Within ML-r2SCAN, amorphous Sb52Al48 oxide (remark: a learned potential made the glass) is found to have a formation energy of -2.4 eV/atom. amorphous Ge58Se36Te6 was studied in ML-r2SCAN+D3 (remark: a learned potential made the glass), where its formation energy equals 0.0 eV/atom. As40Sb7Te53 glass was studied in ML-r2SCAN+D3 (remark: a learned potential made the glass), where its formation energy equals 0.1 eV/atom. (Al2O3)0.407(Y2O3)0.363(SiO2)0.23 glass was studied in ML-r2SCAN (remark: a learned potential made the glass), where its formation energy equals -3.4 eV/atom. As26Sb13Te53S8 glass was studied in ML-r2SCAN+D3 (remark: a learned potential made the glass), where its formation energy equals 0.1 eV/atom. Within ML-r2SCAN+D3, Ga14Ge18Sb19S49 glass (remark: a learned potential made the glass) is found to have a formation energy of -0.3 eV/atom. Ge28Si4Se34S34 glass was studied in ML-r2SCAN+D3 (remark: a learned potential made the glass), where its formation energy equals -0.2 eV/atom. (MgO)0.52(SiO2)0.35(Al2O3)0.068(Ta2O5)0.062 glass was studied in ML-r2SCAN (remark: a learned potential made the glass), where its formation energy equals -3.0 eV/atom. Within ML-r2SCAN+D3, amorphous Ge11Sb14Te44Se31 (remark: a learned potential made the glass) is found to have a formation energy of 0.0 eV/atom. amorphous Si47Y36Ta17 oxide was studied in ML-r2SCAN (remark: a learned potential made the glass), where its formation energy equals -3.2 eV/atom. (Y2O3)0.22(SiO2)0.427(SrO)0.207(TiO2)0.146 glass was studied in ML-r2SCAN (remark: a learned potential made the glass), where its formation energy equals -3.4 eV/atom. amorphous Ge30Te56S14 was studied in ML-r2SCAN+D3 (remark: a learned potential made the glass), where its formation energy equals 0.0 eV/atom. Si0.65Al0.35O1.396N0.286 glass was studied in ML-r2SCAN (remark: a learned potential made the glass), where its formation energy equals -2.6 eV/atom. (Ta2O5)0.326(Y2O3)0.225(SiO2)0.45 glass was studied in ML-r2SCAN (remark: a learned potential made the glass), where its formation energy equals -3.2 eV/atom. Within ML-r2SCAN, (SiO2)0.919(Sc2O3)0.081 glass (remark: a learned potential made the glass) is found to have a formation energy of -3.0 eV/atom. Within ML-r2SCAN+D3, amorphous Ga38Te62 (remark: a learned potential made the glass) is found to have a formation energy of -0.3 eV/atom. Within ML-r2SCAN, amorphous Sb57Mg32Ti11 oxide (remark: a learned potential made the glass) is found to have a formation energy of -2.3 eV/atom. Within ML-r2SCAN+D3, Ge12Si6S82 glass (remark: a learned potential made the glass) is found to have a formation energy of -0.2 eV/atom. (SiO2)0.718(Ta2O5)0.167(Y2O3)0.115 glass was studied in ML-r2SCAN (remark: a learned potential made the glass), where its formation energy equals -3.1 eV/atom. Within ML-r2SCAN, Al0.65Si0.35O1.346N0.219 glass (remark: a learned potential made the glass) is found to have a formation energy of -2.7 eV/atom. amorphous Si17S73Bi10 was studied in ML-r2SCAN+D3 (remark: a learned potential made the glass), where its formation energy equals -0.3 eV/atom. amorphous Ga21Si5S66Se8 was studied in ML-r2SCAN+D3 (remark: a learned potential made the glass), where its formation energy equals -0.4 eV/atom. As21Sb12Te43Se24 glass was studied in ML-r2SCAN+D3 (remark: a learned potential made the glass), where its formation energy equals 0.0 eV/atom. Within ML-r2SCAN+D3, Ge21Si13Se66 glass (remark: a learned potential made the glass) is found to have a formation energy of -0.3 eV/atom.